Estimates, from a fitted model

In2 Se1 Si1 has an ML-estimated fundamental band gap that is 1.0 electron-volts.
Ta0.6Nb0.4C has an ML-estimated mean atomic volume that is 10.9 Å³.
In2 Ru1 has an ML-estimated thermal conductivity k that is 5.7 W/(m K).
O10 Si3 Zr2 has an ML-estimated mean atomic volume that is 11.4 Å³.
As2 Ca1 has an ML-estimated Debye temperature Θ_D that is 299 K.
CsSmZnS3 has an ML-estimated fundamental band gap that is 2.7 electron-volts.
I4/m Hf4V has an ML-estimated a-axis length that is 0.662 nm.
Ce0.04La0.96S1.043 (Pnma) has an ML-estimated formation enthalpy that is -2.37 eV/atom.
Ba3 W2 has an ML-estimated melting point that is 1212 K.
Ba1 Co1 Lu2 O5 has an ML-estimated linear thermal expansion coefficient that is 14 10⁻⁶/K.
Ag3 O4 Sb1 has an ML-estimated fundamental band gap that is 1.5 electron-volts.
Mg3Ga2Si3O12 has an ML-estimated thermal conductivity k that is 2.4 W/(m K).
Y0.72La0.28BO3 has an ML-estimated fundamental band gap that is 7.4 electron-volts.
Eu1 I3 has an ML-estimated thermal conductivity k that is 0.65 W/(m K).
triclinic As2 O7 Pb2 (P-1) has an ML-estimated fundamental band gap that is 4.3 electron-volts.
tetragonal BaCu5.31Au0.69N2 [P4/mmm] has an ML-estimated transverse sound velocity that is 2.16 km/s.